Surrogate-model predictions

| Formula | Functional | Remark | Work of interfacial separation [J m-2] |
|---|---|---|---|
| Ba3GeO(010) (Pnma) covered by ZrGe2(010) (Cmcm) | ML-predicted r2SCAN+rVV10 | this method failed a lab check: work of separation | 1.2 |